These calculated values have been blurred a little, so none is exact

* 3C-SiC (F-43m), Al on Si's site next to B on Si's site: approximate HSE06 (remark: Al_Si(0) may not be converged) binding energy (positive if they attract) (between neutral defects) -0.12 eV
* polar orthorhombic hafnia (Pca2_1), pair made of a Si dopant on a Hf site and a Ti dopant on a Hf site: approximate HSE06 transition level above valence band (0/-1) 4.02 eV
* monoclinic ordered Hf0.5Zr0.5O2 (Pc), pair made of a C dopant on an O site and a La dopant on a Zr site, alloy with ordered site occupancy: approximate HSE06 binding energy (positive if they attract) (C_O(+2) + La_Zr(-1) → C_O–La_Zr(+1)) 1.22 eV
* rutile germania (P4_2/mnm), pair made of a Si dopant on a Ge site and a Ge monovacancy: approximate HSE06 (remark: Si_Ge–v_Ge(+2) can rearrange into a lower defect; Si_Ge–v_Ge can rearrange into a lower defect; v_Ge(0) can rearrange into a lower defect; the host may rearrange around v_Ge(0); v_Ge can rearrange into a lower defect) binding energy (positive if they attract) (Fermi level at the valence band's top) 0.39 eV
* h-boron nitride, pair made of an O dopant on a N site and an O dopant on a N site: approximate HSE06 transition level above valence band (+1/0) 2.96 eV
* wurtzite gallium nitride, Cd dopant on a Ga site: approximate HSE06 transition level above valence band (0/-1) 0.52 eV
* diamond cubic silicon (Fd-3m), pair made of substitutional C and a N interstitial: approximate HSE06 binding energy (positive if they attract) (between neutral defects) 0.88 eV